Surrogate-model predictions

Calculations on orthorhombic Ta5B6(010) covered by tetragonal Mo2B(101) with ML-r²SCAN+rVV10 yield a work of separation of 5.93 J/m².
Calculations on cubic CdTe(111)B covered by hexagonal Mo2GaC(0001) with ML-r²SCAN+rVV10 (remark: this method failed a lab check: work of separation) yield a work of separation of 2.85 J/m².
Calculations on tetragonal Pd4Se(100) covered by antifluorite Rh2P(100) with ML-r²SCAN+rVV10 yield a work of separation of 3.58 J/m².
With ML-r²SCAN+rVV10, we obtain for 4H SiC(10-10) on I41/a SrAu2O4(100) a work of separation of 4.21 J/m².
With ML-r²SCAN+rVV10, we obtain for hexagonal HfB2(10-11) covered by orthorhombic FeAl3Si2(110) a work of separation of 3.13 J/m².
With ML-r²SCAN+rVV10, we obtain for tetragonal Ta4N5(001) covered by tetragonal Ba2Nb5O9(001) a work of separation of 3.56 J/m².
With ML-r²SCAN+rVV10, we obtain for cubic SrSe(100) covered by face-centered cubic Pb(111) (remark: this method failed a lab check: work of separation) a work of separation of 0.47 J/m².
With ML-r²SCAN+rVV10, we obtain for Pm-3m SrTl(111) on R-3m B13C2(0001) a work of separation of 2.57 J/m².
With ML-r²SCAN+rVV10, we obtain for rhombohedral Ba3Nb2O8(01-12) covered by orthorhombic BaMgF4(010) a work of separation of 0.94 J/m².
With ML-r²SCAN+rVV10, we obtain for hexagonal Co(0001) covered by D03-ordered Fe3Al(110) a work of separation of 5.07 J/m².
Calculations on body-centered cubic Mo(111) covered by cubic ScPt3(110) with ML-r²SCAN+rVV10 yield a work of separation of 5.23 J/m².
Calculations on cubic AuZn(110) covered by CrB-type TaB(010) with ML-r²SCAN+rVV10 yield a work of separation of 3.62 J/m².
With ML-r²SCAN+rVV10, we obtain for orthorhombic CaTiO3(001) covered by cubic ZrMo2(110) (remark: this method failed a lab check: work of separation) a work of separation of 2.59 J/m².
Calculations on Pm-3m HfRu(110) on Pm-3m PbTiO3(110) with ML-r²SCAN+rVV10 (remark: this method failed a lab check: work of separation) yield a work of separation of 3.21 J/m².
Calculations on Pb(001) on HfSi(210) (FeB structure) with ML-r²SCAN+rVV10 (remark: this method has passed no lab check, and failed one on pairs that react) yield a work of separation of 1.28 J/m².
With ML-r²SCAN+rVV10, we obtain for orthorhombic Ca2Ge(100) covered by D019 Ti3Al(10-10) (remark: this method failed a lab check: work of separation) a work of separation of 1.89 J/m².